Values estimated by a neural network for real and hypothetical materials (not first-principles results):

At the ML-r²SCAN+rVV10 with HSE06 band edges level, monolayer BiOI on NiSi2(110) (remark: this method failed a lab check) shows an electron barrier of -0.22 eV.